The ML-estimated shear wave velocity of Cr2CS is roughly 4.0 km/s.
MoPd2 — ML-estimated transverse sound velocity: 3.03 km/s